# ML estimates for possibly hypothetical materials (not simulated directly)

Rh$_{5}$InSe$_{8}$ (F-43m, No. 216); ML-DFT-r2SCAN; intraband plasma frequency: 1.3 eV